ML estimates (not simulated directly).

Crystal & Theory & Remark & Estimated Tauc gap energy E$_{T}$ [eV] \\
\hline
amorphous Ti62Al38 oxide & ML-r2SCAN with HSE06's shift & a learned potential made the glass; this method failed a lab check & 4.12 \\
amorphous Al$_{2}$O$_{3}$-Ta$_{2}$O$_{5}$-B$_{2}$O$_{3}$ (32 mol% Ta$_{2}$O$_{5}$ and 22 mol% B$_{2}$O$_{3}$, balance Al$_{2}$O$_{3}$) & ML-r2SCAN with HSE06's shift & a learned potential made the glass; this method failed a lab check & 4.99 \\
amorphous Hf96Al4 oxynitride with 49% N & ML-r2SCAN with HSE06's shift & a learned potential made the glass; this method failed a lab check & 3.25 \\
amorphous TiO$_{2}$-In$_{2}$O$_{3}$-Ga$_{2}$O$_{3}$ (17.2 mol% In$_{2}$O$_{3}$ and 15.2 mol% Ga$_{2}$O$_{3}$, balance TiO$_{2}$) & ML-r2SCAN with HSE06's shift & a learned potential made the glass; this method failed a lab check & 4.05 \\